Values estimated by a neural network

Compound; Functional; Remark; Electron barrier [eV]
amorphous Nd0.7Al0.3O1.09N0.27 on GaN; ML-r2SCAN with hybrid band edges; "a learned potential made the glass; this method failed a lab check; 4f levels left out"; 1.28
hafnium oxide–indium arsenide interface; ML-r2SCAN with hybrid band edges; "a learned potential made the glass; this method failed a lab check"; 3.40
Er₀.₉Al₀.₁O₁.₀₉N₀.₂₇–gallium arsenide interface; ML-r2SCAN with hybrid band edges; "a learned potential made the glass; this method failed a lab check; 4f levels left out"; 1.57
La₀.₆Tm₀.₄O₁.₅–silicon interface; ML-r2SCAN with hybrid band edges; "a learned potential made the glass; this method failed a lab check; 4f levels left out"; 1.75
amorphous Y0.9Ca0.1O1.45 on 4H-SiC; ML-r2SCAN with hybrid band edges; "a learned potential made the glass; this method failed a lab check"; -0.21
Al₀.₇Ga₀.₃O₁.₅–gallium nitride interface; ML-r2SCAN with hybrid band edges; "a learned potential made the glass; this method failed a lab check"; 1.74
Sr₀.₇Zr₀.₃O₁.₃–InGaSb₂ interface; ML-r2SCAN with hybrid band edges; "a learned potential made the glass; this method failed a lab check"; 2.52
Sc₂Hf₂O₇–gallium nitride interface; ML-r2SCAN with hybrid band edges; "a learned potential made the glass; this method failed a lab check"; 1.80
tantalum pentoxide–Ga₂AsSb interface; ML-r2SCAN with hybrid band edges; "a learned potential made the glass; this method failed a lab check"; 1.53
gallium tantalate–gallium nitride interface; ML-r2SCAN with hybrid band edges; "a learned potential made the glass; this method failed a lab check"; 1.56
Pr₀.₆Zr₀.₄O₁.₇–In₂AsP interface; ML-r2SCAN with hybrid band edges; "a learned potential made the glass; this method failed a lab check; 4f levels left out"; 2.82
amorphous Y0.7Si0.3O1.65 on monolayer MoSe2; ML-r2SCAN with hybrid band edges; "a learned potential made the glass; this method failed a lab check"; 2.87
Zr₀.₈Al₀.₂O₁.₉–gallium nitride interface; ML-r2SCAN with hybrid band edges; "a learned potential made the glass; this method failed a lab check"; 1.54
Si₀.₉Al₀.₁N₁.₃–Ga₂AsSb interface; ML-r2SCAN with hybrid band edges; "a learned potential made the glass; this method failed a lab check"; 2.42
gallium oxide–indium arsenide interface; ML-r2SCAN with hybrid band edges; "a learned potential made the glass; this method failed a lab check"; 1.23
Hf₀.₉La₀.₁O₁.₉₅–gallium nitride interface; ML-r2SCAN with hybrid band edges; "a learned potential made the glass; this method failed a lab check"; 1.88